## LaCd3 in Cmcm
ML-r2SCAN results
smallest intraband plasma frequency: 3.18 eV

## Sr4ScTa3N8 in R-3m
ML-r2SCAN results
smallest intraband plasma frequency: 3.65 eV

## W2FeIr9 in P4/mmm
ML-r2SCAN results
smallest intraband plasma frequency: 3.21 eV

## LaNiAsO in P4/nmm
ML-r2SCAN results
smallest intraband plasma frequency: 0.57 eV